Estimates, from a fitted model

# ML-estimated thermal conductivity [W/(m K)]; ML-estimated modulus of rigidity [gigapascals]
Gd2.99Pb0.01Fe5O12 (No. 230): 4.85 71
SnP7Cu3: 3.26 48.7
Cs2LiBiBr6 (No. 225): 0.272 8.7
Mn3Si2Te2.4S3.6: 2.01 18.4
BaGeSb2Se6: 0.498 14.9
In4Ge2Se5S3: 0.84 17.1
Y2O2Se: 8.2 65
Ta4Te4Sn: 1.52 23.4
Lu2.964Pb0.036Fe5O12: 5.3 73
As0.3P1.7SnZn: 3.50 38.5
Si2Ti5: 10.6 82
CdSi0.13P0.87Os: 6.1 61
In0.06Tl0.94AsS2: 0.73 10.1
Ta3S4Cl (P-1): 4.29 42.6
BaGa2GeO6: 2.66 51
In0.02Ga0.98N: 69 114